Estimated by a model fitted to DFT

Task: estimate the ML-estimated HSE06 result for Sc on Zr's site next to interstitial O in monoclinic ZrO2.
Answer: binding energy of the -1 complex 0.18 eV

Task: estimate the ML-predicted HSE06 result for a complex of Sn substituting for Al and a single Sc atom replacing Al at nearest-neighbour separation in wurtzite AlN.
Answer: binding energy (Fermi level at the valence band's top) -0.02 eV

Q: What does ML-HSE06 give for N migration by the interstitial mechanism in GeO2 (P3121) (α-quartz, charge +1)?
A: The hopping barrier for long-range diffusion is 1.57 eV.

Q: What does estimated r2SCAN give for the Cr interstitial carrying total charge 0 in bulk 2H-WSe2?
A: The migration barrier is 1.2 eV.

Q: What does ML-estimated HSE06 give for Be on C's site next to Ti on Si's site in 4H-SiC (P63mc)?
A: The binding energy of the neutral pair is 0.86 eV.

Task: estimate the estimated HSE06 result for the nearest-neighbour configuration of In substituting for O and the La_In substitutional defect in InGaZnO4 (P2/m) (an ordered alloy).
Answer: fixed-charge binding energy for In_O(-1) + La_In(0) → In_O–La_In(-1) 0.24 eV

Q: What does ML-estimated HSE06 give for the nearest-neighbour configuration of Y at a site normally held by Ga and Be at an interstitial site in zinc-blende GaAs (F-43m)?
A: The binding energy in the neutral charge state is 0.27 eV.

Q: What does estimated HSE06 give for a S_O substitution beside Mg on the Al site in θ-Al2O3?
A: The complex binding energy, Mg_Al(-1) + S_O(0) → Mg_Al–S_O(-1) is 0.09 eV.

Task: estimate the surrogate HSE06 result for interstitial Pd, q = 0 in zinc-blende BAs.
Answer: migration barrier 1.07 eV

Q: What does ML-HSE06 give for I on N's site next to Li on Ga's site in wurtzite GaN?
A: The binding energy of the +2 complex is 2.39 eV.

Task: estimate the surrogate r2SCAN result for Si_As + V_As complex with charge +2 in zinc-blende AlAs.
Answer: kinetic barrier to long-range diffusion 2.21 eV

Q: What does ML-estimated HSE06 give for a single P atom replacing In with substitutional I on the P site as its nearest neighbour in zinc-blende InP?
A: The energy gain upon I_P(0) + P_In(0) → I_P–P_In(0) is 1.18 eV.

Q: What does surrogate HSE06 give for Ca on La's site next to S on O's site in rhombohedral perovskite LaAlO3 (remark: shallow levels aren't counted)?
A: The depth of the +3/+1 level below the CBM is 4 eV.

Q: What does estimated HSE06 give for Ag on Si's site next to interstitial Ni in c-Si?
A: The binding energy (positive if they attract) (Ag_Si(+1) + Ni_i(0) → Ag_Si–Ni_i(+1)) is 0.84 eV.

Q: What does ML-estimated r2SCAN give for vacancy-mediated Li_Ni (V_Ni partner) in NiSi2 (Fm-3m) (fluorite-type)?
A: The diffusion barrier is 3.44 eV.

Q: What does ML-r2SCAN give for substitutional Se on the Rh sublattice diffusing with a Rh vacancy in Rh (Fm-3m) (fcc)?
A: The energy barrier for diffusion (excluding formation) is 1.51 eV.